Properties predicted by machine learning for materials that may not exist.

Calculations on a (001) slab of Ag2Se2O5 [P2_1/m, #11] with ML-DFT-r2SCAN yield an ionization potential (IP) of 5.66 eV.
Calculations on a (2-1-13) slab of Hf7Sr2O16 [R-3, #148] with ML-DFT-r2SCAN yield an ionization potential (IP) of 6.52 eV.
Calculations on a (110) slab of Mn2Ge3Se8 [P4_332, #212] with ML-DFT-r2SCAN yield an ionization potential (IP) of 5.63 eV.
With ML-DFT-r2SCAN, we obtain for a (010) slab of ZnCuAgSiO4 [Pc, #7] an ionization potential (IP) of 4.96 eV.
Calculations on a (0001) slab of Cu3RbO2 [P-3m1, #164] with ML-r²SCAN+rVV10 yield an ionization potential (IP) of 2.36 eV.
With ML-DFT-r2SCAN, we obtain for a (001) slab of ZnCaOSe [Pnma, #62] an ionization potential (IP) of 5.40 eV.
With ML-r²SCAN+D4, we obtain for the (010) surface of Mo6PoSe5S6 [C2/m] an ionization potential (IP) of 4.94 eV.
Calculations on a (011) slab of Ta4Zn3O13 [P-1, #2] with ML-DFT-r2SCAN yield an ionization potential (IP) of 7.47 eV.
Calculations on a (110) slab of Sr24B7N23 [P4mm, #99] with ML-DFT-r2SCAN yield an ionization potential (IP) of 2.30 eV.
With ML-r²SCAN+rVV10, we obtain for the (101) surface of FeTe [P4/nmm] an ionization potential (IP) of 4.80 eV.
Calculations on a (100) slab of Au4SrBaO8 [I-4, #82] with ML-DFT-r2SCAN yield an ionization potential (IP) of 5.42 eV.
With ML-DFT-r2SCAN, we obtain for a (101) slab of Sn5TiGa24O48 [P2/m, #10] an ionization potential (IP) of 8.01 eV.
Calculations on a (001) slab of TiSrO3 [I4/mcm, #140] with ML-r²SCAN+rVV10 yield an ionization potential (IP) of 5.15 eV.
With ML-DFT-r2SCAN, we obtain for a (010) slab of columbite-type V2ZnO6 an ionization potential (IP) of 8.49 eV.
With ML-DFT-r2SCAN, we obtain for a (011) slab of Zr2CN4 [Immm, #71] an ionization potential (IP) of 5.77 eV.
Calculations on a (20-21) slab of BZT (Ta2ZnBa3O9) with ML-DFT-r2SCAN yield an ionization potential (IP) of 5.47 eV.